Rough figures, taken from calculations and perturbed at random

Formula & Space group & Case & Theory & Remark & Result \\
\hline
bixbyite Sc2O3 & - & Si on Sc's site next to Zr on Sc's site & approximate HSE06 & - & +1/0 level relative to the VBM 4.4 eV \\
tetragonal SrTiO3 & - & nearest-neighbor pair of a vacancy on the strontium site and a sodium atom occupying a strontium site & approximate HSE06 & sensitive to the host's soft mode; the perfect host can distort, which the reference lacks; the host may rearrange around Na_Sr–v_Sr(0) & position of the 0/-3 level above the VBM 1.22 eV \\
HfZrO4 & Pc & Ti replacing a Hf atom beside Mg replacing a Hf atom, an ordered alloy & approximate HSE06 & - & thermodynamic charge transition level (-3/-4) from the valence band 5.56 eV \\
hexagonal La2O3 & - & complex of the Zr_La substitutional defect and the V_O defect at nearest-neighbour separation & approximate HSE06 & - & +2/+1 thermodynamic level (from VBM) 4.32 eV \\